Output of a DFT surrogate for materials that may not exist

InxGa1−xAs (x = 0.1875)/AlxGa1−xAs (x = 0.6875) heterojunction grown on InP(001)
functional: ML-HSE06 with spin–orbit coupling
remark: this method failed a lab check
valence band discontinuity ΔEv (positive if higher in In0.1875Ga0.8125As): 0.33 eV

InxAl1−xAs (x = 0.8125)/In0.1875Al0.8125As0.4375Sb0.5625 heterojunction grown on InP(001)
functional: ML-HSE06 with spin–orbit coupling
remark: this method failed a lab check
valence band discontinuity ΔEv (positive if higher in In0.8125Al0.1875As): -0.22 eV

Al0.125Ga0.875As/Ge on GaP(001)
functional: ML-HSE06 with spin–orbit coupling
remark: this method failed a lab check
valence band discontinuity ΔEv (positive if higher in Al0.125Ga0.875As): -0.71 eV

InxGa1−xAs (x = 0.25)/GaAs0.0625P0.4375Sb0.5 heterojunction grown on Ge(001)
functional: ML-HSE06 with spin–orbit coupling
remark: this method failed a lab check
valence band discontinuity ΔEv (positive if higher in In0.25Ga0.75As): -0.32 eV